zinc-blende BeTe (100)/cubic CaTe (100) junction by ML-r²SCAN+rVV10 with HSE06 band edges -> valence band lineup (BeTe measured from CaTe) 0.59 eV